compound	space group	theory	remark	result
K2Nb4KrClF23	Pmmn	ML-r2SCAN+rVV10	-	hole effective mass along [001] 31 m₀
Li2ZnGeI6	P1	ML-r2SCAN+rVV10 shifted to the HSE06 gap	-	birefringence Δn at long wavelengths 0.068
YSr	P6_3/mmc	ML-r2SCAN+rVV10	-	density of states at the Fermi energy 0.79 per eV per atom
KSrFeF6	P2_12_12_1	ML-r2SCAN+U shifted to the HSE06 gap	-	Abbe number 63
ordered Zn0.5Cd0.5SiAg2TeSe3	R3m	ML-r2SCAN+rVV10	-	atomic volume 26.3 A^3/atom
Sr2Al8P7Ru4	P-6	ML-r²SCAN	-	Fermi-level spin polarization -2 %
SrSi3F14	Pccn	ML-r²SCAN	-	intensity of the strongest IR band 1013 km/mol
Zr2N2Po	P2_1/m	ML-HSE06	-	predicted E_g (with SOC) 0.68 eV
HfRh2Pd	Fmmm	ML-r²SCAN	-	RMS Fermi velocity 4.13 ×10⁵ m/s
La2SmZr2Mn4W8	P3m1	ML-r²SCAN	-	maximum plasma frequency 2.71 eV
V2AlPbO6	I4/mmm	ML-r2SCAN+U	-	hole effective mass in the ab plane 3.4 m₀
La3FN	Ima2	ML-r2SCAN+rVV10	-	reflectance (λ = 450 nm) 35.1 %
Pr6Ru2Ga	C2/m	ML-r²SCAN	-	interband part of Im ε(ω) at a photon energy of 1.5 eV 29.3
Cs2AuIF8	Immm	ML-r2SCAN shifted to the HSE06 gap	-	Abbe number 38.8
YTi4N5	P6_3/mmc	ML-r²SCAN	-	Fermi-level DOS including spin-orbit effects 0.336 per eV per atom
Sc6SnP2Se3	C2/m	ML-r²SCAN	-	interband part of Im ε(ω) at a photon energy of 2 eV 9.7
YZnSn2	P4/mmm	ML-r²SCAN	-	interband part of Im ε(ω) at a photon energy of 1.25 eV 30.1
Ag2ZnSiS4	I-42m	ML-r²SCAN	-	maximum longitudinal piezoelectric voltage coefficient g_33* 61 mV m/N
Ge–Te–Se glass (13 at.% Ge, 29 at.% Te and 58 at.% Se)	-	ML-r2SCAN+rVV10	a learned potential made the glass	mean nearest-neighbour bond distance 2.496 Å
Ca3InCrO6	R-3c	ML-r2SCAN+U	-	elastic stiffness C44 66.3 GPa
Zn4Hg2S3	P31m	ML-r2SCAN+rVV10	-	density ρ 6.67 g/cc
EuBrCl	Pnma	ML-r2SCAN and r2SCAN+rVV10	-	ionic permittivity 6.0
ZrNi6Sn2Pt2	Pm	ML-GGA-PBEsol	-	max. atomic moment 0.214 μ_B
LiZnRhF6	P-31c	ML-r²SCAN	-	Poisson's ratio ν 0.304
AgGa3P2Se2	P-4m2	ML-r2SCAN+rVV10 and r2SCAN	-	electron effective mass including polaronic renormalisation 0.106 m₀
HfScNb8Sn10	P-4	ML-r²SCAN	-	cohesive energy E_c 4.98 eV per atom
SiVO4	Cmmm	ML-HSE06	-	RI 2.27
MnPdFe2	I4/mmm	ML-r²SCAN	-	minimum plasma frequency 4.03 eV
LiKS	P4/nmm	ML-r2SCAN+rVV10 shifted to the HSE06 gap	-	absorption threshold for vertical transitions at α = 1 μm⁻¹ 4.26 eV
Ba3In2O8	R-3m	ML-HSE06	-	density ρ 5.74 g/cc
Sc6Co5Rh	Cmmm	ML-r²SCAN	-	RMS Fermi velocity 4.69 ×10⁵ m/s
Na2In2Mo3	R-3m	ML-r²SCAN	-	resistivity scaling figure of merit ρλ for the best axis 18.0 ×10⁻¹⁶ Ω m²